Surrogate-model predictions for materials that may not exist:

[ML-r2SCAN+U] Ca2Mn3O8 [P2/c]: estimated least direct gap = 2.21 eV
[ML-HSE06] C12H9F6N4P [P2_1]: estimated least direct gap = 4.76 eV